Estimated by a model fitted to DFT

Crystal	Symmetry	Case	Method	Result
zinc-blende GaAs	F-43m	Na_Ga-V_Ga pair	ML-HSE06	binding energy with the Fermi level at mid-gap 0.18 eV
cubic Y2O3	Ia-3	Nb on Y's site next to Sb on Y's site	ML-estimated HSE06	binding energy of the neutral pair 0.47 eV
monoclinic ZrO2	-	Ag on Zr's site next to a vacancy of Zr	ML-HSE06	binding energy (positive if they attract) (Ag_Zr(-2) + v_Zr(-4) → Ag_Zr–v_Zr(-6)) -0.56 eV
α-Al2O3	-	Na on Al's site next to S on O's site	surrogate HSE06	binding energy (positive if they attract) (Fermi level at the valence band's top) 4.36 eV
A-La2O3	-	Mg on La's site next to Zr on La's site	ML-predicted HSE06	equilibrium binding energy at mid-gap 0.38 eV
In0.5Ga0.5As, with In and Ga in alternate (001) planes (the real alloy is mostly random)	-	Mo on Ga's site next to Zr on Ga's site	ML-estimated HSE06	reaction energy gain for Mo_Ga(+1) + Zr_Ga(+1) → Mo_Ga–Zr_Ga(+2) -0.17 eV
low quartz (SiO2)	-	As_O substitutional defect directly beside interstitial K	ML-estimated HSE06	defect-pair binding energy for As_O(-1) + K_i(-1) → As_O–K_i(-2) 0.44 eV
2H-AlN	-	one Cd atom in place of a host Al atom in the first coordination shell of As occupying one Al site	surrogate HSE06	binding energy (positive if they attract) (As_Al(0) + Cd_Al(-1) → As_Al–Cd_Al(-1)) 0.25 eV
fluorite CeO2	-	Mg_Ce-Mn_i complex	ML-HSE06	binding energy of the 0 complex 1.75 eV
4H-SiC	-	nearest-neighbor pair of B replacing a Si atom and Al at a C site	ML-HSE06	binding energy of the complex formed via Al_C(+2) + B_Si(0) → Al_C–B_Si(+2) 2.45 eV
wurtzite GaN	-	interstitial Li beside a Ta_Ga substitution	ML-HSE06	complex binding energy, Ta_Ga(+1) + Li_i(+1) → Ta_Ga–Li_i(+2) -0.3 eV
diamond	-	fluorine in place of one carbon atom next to sulfur substituting for carbon	surrogate HSE06	binding energy (positive if they attract) (F_C(+1) + S_C(+1) → F_C–S_C(+2)) 3 eV
cuprite (Cu2O)	-	Be on Cu's site next to C on Cu's site	ML-predicted HSE06	binding energy, neutral complex from neutral partners 1.18 eV
rhombohedral LaAlO3	R-3c	Si atom occupying a La site beside a Mg_La substitution	surrogate HSE06	binding energy for Mg_La(0) + Si_La(+1) → Mg_La–Si_La(+1) 0.56 eV
diamond cubic Si	Fd-3m	complex of a single Se atom replacing Si and one Cu atom in an interstitial position at nearest-neighbour separation	surrogate HSE06	binding energy (positive if they attract) (Se_Si(0) + Cu_i(0) → Se_Si–Cu_i(0)) 0.78 eV
β-Si3N4	P63/m	Ge_Si-Cr_i complex	ML-HSE06	binding energy (positive if they attract) (Ge_Si(0) + Cr_i(+3) → Ge_Si–Cr_i(+3)) 0.01 eV
beta-Ga2O3	C2/m	nearest-neighbor pair of Fe at a Ga site and an Al atom occupying a Ga site	ML-predicted HSE06	binding energy (positive if they attract) (Al_Ga(0) + Fe_Ga(-1) → Al_Ga–Fe_Ga(-1)) 0.01 eV
HfZrO4	Pc	Y at a Zr site beside In in place of one Zr atom, an ordered alloy	surrogate HSE06	Fermi-level-dependent binding energy at mid-gap -0.14 eV
rutile GeO2	P42/mnm	complex of B replacing a Ge atom and substitutional N on the O sublattice	ML-predicted HSE06	binding energy associated with B_Ge(-1) + N_O(-1) → B_Ge–N_O(-2) -0.52 eV
ZB InP	-	Sn on the In site beside Sc in place of one In atom	surrogate HSE06	complex binding energy for total charge +1 -0.01 eV
α-SnO	P4/nmm	complex of substitutional N on the O sublattice and an extra, interstitial Mn atom	estimated HSE06	binding energy of the neutral pair 1.32 eV
c-In2O3	-	Mo on In's site next to W on In's site	surrogate HSE06	energy released by the reaction Mo_In(+3) + W_In(+3) → Mo_In–W_In(+6) -2.61 eV
crystalline InGaZnO4, with Ga and Zn ordered in rows	-	nearest-neighbour pair of one Y atom in place of a host In atom and an extra F atom between lattice sites	surrogate HSE06	binding energy for E_F pinned at mid-gap 0.47 eV
monoclinic HfO2	-	interstitial lithium next to an oxygen interstitial	ML-predicted HSE06	binding energy (attraction positive) for Li_i(+1) + O_i(0) → Li_i–O_i(+1) 0.25 eV
ZrSiO4	I41/amd	vacancy on the zirconium site beside substitutional germanium on the silicon sublattice	surrogate HSE06	binding energy for Ge_Si(0) + v_Zr(-2) → Ge_Si–v_Zr(-2) 0.22 eV
α-Ge	-	nearest-neighbour configuration of Zn on the Ge sublattice and C occupying one Ge site	ML-predicted HSE06	binding energy for all-neutral constituents 0.4 eV
zinc-blende SiGe	F-43m, no. 216	Sb on the Si site next to a vanadium interstitial defect, modeled as an ordered alloy	ML-HSE06	pairing energy for E<sub>F</sub> = E<sub>v</sub> + E<sub>g</sub>/2 (positive means attraction) -0.15 eV
wurtzite ZnO	-	Zn interstitial and interstitial Cu side by side	surrogate HSE06	complex binding energy for total charge +4 -1.49 eV
zinc-blende GaP	F-43m	Fe atom occupying a Ga site beside an Ag atom occupying a Ga site	surrogate HSE06	binding energy of the pair in charge state -1 0.29 eV
2H-WSe2	-	Ga on the W sublattice immediately neighbouring one H atom in an interstitial position	ML-HSE06	binding energy (positive if they attract) (Ga_W(-2) + H_i(+1) → Ga_W–H_i(-1)) 1.09 eV
rutile SnO2	P42/mnm	Be-on-Sn substitution with the Na-on-Sn substitution as its nearest neighbour	estimated HSE06	binding energy of the -1 complex 1.93 eV
anatase TiO2	-	Mg at a Ti site paired with a Mn interstitial	estimated HSE06	charge-neutral pair binding energy 4.65 eV